# Approximate values from a learned model for known or invented materials

Formula & Method & Remark & Static dielectric constant \\
\hline
(CaO)0.53(HfO2)0.47 glass & ML-r²SCAN & a learned potential made the glass & 16 \\
Hf32W21H47 glass (at.%, mass density 1.892 g cm⁻³) & ML-r²SCAN & a learned potential made the glass & 16 \\
(HfO2)0.907(La2O3)0.049(Al2O3)0.044 glass & ML-r²SCAN & a learned potential made the glass & 19 \\
amorphous Si64Al36 oxynitride with 20% N & ML-r²SCAN & a learned potential made the glass & 6.2 \\
Ge83Te17 glass (at.%) & ML-r²SCAN & a learned potential made the glass & 26 \\
amorphous Hf46Al42La12 oxide & ML-r²SCAN & a learned potential made the glass & 16 \\
As33Se34S33 glass (at.%) & ML-r²SCAN & a learned potential made the glass & 10 \\
Ag35Se25S40 glass (at.%) & ML-r²SCAN & a learned potential made the glass & 19 \\